Estimated by a model fitted to DFT

According to ML-r2SCAN+rVV10, triclinic HfZrO4 (101) [baddeleyite (-101)] covered by orthorhombic TiSi (001) (remark: this method failed a lab check: work of separation) has a work of separation W_sep of 1.5 J/m2.